Estimated by a model fitted to DFT

zircon-type HfSiO4, defect pair of a substitutional C impurity at the Si site and a substitutional Be impurity at the Si site by ML-HSE06 (remark: shallow levels aren't counted) → charge-state transition level (1+/0) under the CBM 6.29 eV
HfZrO4 (space group Pc), Ga on Zr's site next to In on Hf's site, an ordered alloy by ML-HSE06 (remark: shallow levels aren't counted) → charge-state transition level (2−/4−) under the CBM 0.12 eV
alpha-quartz SiO2 (space group P3_221), defect pair of a substitutional Sb impurity at the Si site and a substitutional Nb impurity at the Si site by ML-HSE06 (remark: shallow levels aren't counted) → charge-state transition level (2+/1+) under the CBM 4.38 eV
zinc-blende ZnTe, defect pair of a Li interstitial and a Te monovacancy by ML-estimated HSE06 (remark: shallow levels aren't counted) → charge-state transition level (3+/1+) under the CBM 1.67 eV
monoclinic HfO2, defect pair of a N interstitial and a Li interstitial by estimated HSE06 (remark: shallow levels aren't counted) → charge-state transition level (0/2−) under the CBM 2.26 eV
ZB InP, defect pair of a Fe interstitial and a substitutional Al impurity at the In site by estimated HSE06 (remark: shallow levels aren't counted) → charge-state transition level (2+/1+) under the CBM 1.13 eV
cubic Sc2O3 (space group Ia-3), defect pair of a substitutional Mg impurity at the Sc site and a substitutional C impurity at the O site by estimated HSE06 (remark: shallow levels aren't counted) → charge-state transition level (2−/3−) under the CBM 1.76 eV
tetragonal SrTiO3 (space group I4/mcm), Re on Ti's site next to Y on Ti's site by estimated HSE06 (remark: shallow levels aren't counted) → charge-state transition level (2+/1+) under the CBM 1.28 eV
2H-MoS2 (space group P63/mmc), Ca on Mo's site next to Te on S's site by estimated HSE06 (remark: shallow levels aren't counted) → charge-state transition level (0/1−) under the CBM 0.95 eV
α-Al2O3 (space group R-3c), C on Al's site next to Re on Al's site by estimated HSE06 (remark: shallow levels aren't counted) → charge-state transition level (3−/4−) under the CBM 0.95 eV
CuAu-I ordered InGaAs2, defect pair of a substitutional Cd impurity at the Ga site and a substitutional Ag impurity at the Ga site, chemically ordered alloy by surrogate HSE06 (remark: shallow levels aren't counted) → charge-state transition level (0/1−) under the CBM 0.51 eV
C (space group Fd-3m), Mg on C's site next to interstitial Co by estimated HSE06 (remark: shallow levels aren't counted) → charge-state transition level (1+/0) under the CBM 3.7 eV
diamond-cubic Ge (space group Fd-3m), Pt on Ge's site next to Sb on Ge's site by ML-HSE06 (remark: shallow levels aren't counted) → charge-state transition level (0/1−) under the CBM 0.31 eV